Estimates from a network trained on simulations for possibly hypothetical materials (not first-principles results).

## PdBi₂/arsenene monolayer contact
ML-r2SCAN+rVV10 with HSE06 band edges results
remark: this method failed a lab check
Ec − EF at the interface: 0.5 eV